Machine-learning estimates, not calculations

* TaN [P-6m2], Zr migration by the vacancy mechanism, WC-type, on N's site, paired with a vacancy of N: ML-estimated DFT (r2SCAN) migration barrier 4.87 eV
* HfZrO4 [Pc], Na on Hf's site next to Ta on Hf's site, an ordered alloy: ML-hybrid DFT (HSE06) association energy (Na_Hf^- + Ta_Hf^+ ⇌ (Na_Hf–Ta_Hf)^0, isolated defects minus complex) 0.39 eV
* β-Ga2O3 [C2/m, monoclinic], Zn-O pair (Zn_Ga–O_i): surrogate hybrid DFT (HSE06) (remark: shallow levels aren't counted) (+/0) thermodynamic transition level above the valence band edge 0.8 eV
* antiferrodistortive SrTiO3, Ta-Co pair (Ta_Ti–Co_i): estimated hybrid DFT (HSE06) (remark: shallow levels aren't counted) (2+/+) thermodynamic transition level above the valence band edge 3.33 eV
* BAs [F-43m], Hf migration by the interstitial mechanism, zinc-blende, charge +1: ML-DFT (r2SCAN) migration barrier 2.15 eV
* alpha-Al2O3 [R-3c], Ga on Al's site next to N on O's site: ML-predicted hybrid DFT (HSE06) association energy (Ga_Al^2- + N_O^- ⇌ (Ga_Al–N_O)^3-, isolated defects minus complex) -0.87 eV
* Si, Pd-Zn pair (Pd_Si–Zn_Si): ML-estimated hybrid DFT (HSE06) association energy (Pd_Si^0 + Zn_Si^- ⇌ (Pd_Si–Zn_Si)^-, isolated defects minus complex) 1.36 eV
* MgO [Fm-3m], Cu on Mg's site next to interstitial Cr: ML-predicted hybrid DFT (HSE06) association energy (Cu_Mg^0 + Cr_i^+ ⇌ (Cu_Mg–Cr_i)^+, isolated defects minus complex) 1.39 eV